# Surrogate-model predictions for known or invented materials

According to ML-r2SCAN+rVV10, a-Zr₀.₅₄Sc₀.₄₆O₁.₇₇ (remark: a learned potential made the glass) has a Young's modulus of elasticity of 141 GPa. According to ML-r2SCAN+rVV10, a-Nb₀.₉₃Al₀.₀₇O₂.₄₃ (remark: a learned potential made the glass) has a Young's modulus of elasticity of 65 GPa. According to ML-r2SCAN+rVV10, a-Si₀.₅Ta₀.₃₆Ca₀.₁₄O₂.₀₄ (remark: a learned potential made the glass) has a Young's modulus of elasticity of 70 GPa. At the ML-r2SCAN+rVV10 level, a-Al₁₈Se₇₂Zn₁₀ (remark: a learned potential made the glass) shows a Young's modulus of elasticity of 22.9 GPa. At the ML-r2SCAN+rVV10 level, a-Ga₁₄Ge₄₈Se₃₈ (remark: a learned potential made the glass) shows a Young's modulus of elasticity of 50.6 GPa. According to ML-r2SCAN+rVV10, a-SiO₂–TiO₂–MgO (87 mol% SiO₂, 9 mol% TiO₂, 4 mol% MgO) (remark: a learned potential made the glass) has a Young's modulus of elasticity of 65 GPa. At the ML-r2SCAN+rVV10 level, a-SiPOxNy (Si:P = 86:14, O:N = 69:31) (remark: a learned potential made the glass) shows a Young's modulus of elasticity of 112 GPa. According to ML-r2SCAN+rVV10, a-Ga₂₀Ge₂₂S₆Se₅₂ (remark: a learned potential made the glass) has a Young's modulus of elasticity of 30.5 GPa. According to ML-r2SCAN+rVV10, amorphous Si94Co6 oxynitride with 28% N (remark: a learned potential made the glass) has a Young's modulus of elasticity of 113 GPa. At the ML-r2SCAN+rVV10 level, a-Sn₀.₅₈Al₀.₂₃Hf₀.₁₉O₁.₈₈₅ (remark: a learned potential made the glass) shows a Young's modulus of elasticity of 141 GPa. According to ML-r2SCAN+rVV10, a-LaPbZnOxNy (La:Pb:Zn = 85:8:7, O:N = 94:6) (remark: a learned potential made the glass) has a Young's modulus of elasticity of 71 GPa. At the ML-r2SCAN+rVV10 level, a-Al₂O₃–SiO₂–BaO (38.9 mol% Al₂O₃, 54.2 mol% SiO₂, 6.9 mol% BaO) (remark: a learned potential made the glass) shows a Young's modulus of elasticity of 94 GPa. At the ML-r2SCAN+rVV10 level, a-C₂₉H₄₉O₁₀Si₁₂ (density 2.083 g/cm³) (remark: a learned potential made the glass) shows a Young's modulus of elasticity of 93 GPa. At the ML-r2SCAN+rVV10 level, amorphous Ge27Sb29Se18S26 (remark: a learned potential made the glass) shows a Young's modulus of elasticity of 27.8 GPa. At the ML-r2SCAN+rVV10 level, a-Ge₁₀Se₆₈Te₂₂ (remark: a learned potential made the glass) shows a Young's modulus of elasticity of 14.6 GPa. According to ML-r2SCAN+rVV10, amorphous Ge37As15Te48 (remark: a learned potential made the glass) has a Young's modulus of elasticity of 26.2 GPa.